{"formula": "C10H18O4Pb", "sg": "P-1, no. 2", "xc": "ML-DFT-r2SCAN", "hole eff. mass [m_0]": 5}
{"formula": "Au8Ni(101) surface", "sg": "I4/mmm, no. 139", "xc": "ML-DFT-r2SCAN", "electron work function [eV]": 5.1}
{"formula": "Mg4Pd2CuSi", "sg": "R-3m, no. 166", "xc": "ML-DFT-r2SCAN", "estimated band gap [eV]": 0.0}
{"formula": "amorphous Se74Al26 oxynitride with 20% N", "xc": "ML-DFT-r2SCAN", "remark": "a learned potential made the glass", "estimated gap with tail states [eV]": 2.6}